# Predictions of a model fitted to DFT for known or invented materials

Compound, Space group, Method, Remark, Result
P-4m2 InGaP2(001) [zincblende (100)] on Cmcm HfSi2(021), -, ML-r2SCAN+rVV10, this method failed a lab check, separation work 1.51 J m-2
ZrPt3, R-3m, "ML-r2SCAN, quasi-harmonic to first order", -, mean linear thermal expansion coefficient at 300 K from r2SCAN 8.5 10⁻⁶/K